tetragonal LaZn6Cu6Ir2Rh (space group P4/mmm, no. 123) by ML-DFT (r2SCAN) -> R(450 nm) 55.0 %
monoclinic Cs2KUSe4 (space group P2/m, no. 10) by ML-r2SCAN+rVV10 shifted to the HSE06 gap -> long-wavelength refractive index 2.25
Y2MnS4 (space group Fd-3m) by ML-DFT (r2SCAN) -> DOS effective mass m*_DOS (holes) 2.78 m_0
orthorhombic Cd2RuCl6 (space group Pnnm, no. 58) by ML-r2SCAN+rVV10 -> E_ZPE 30.7 meV per atom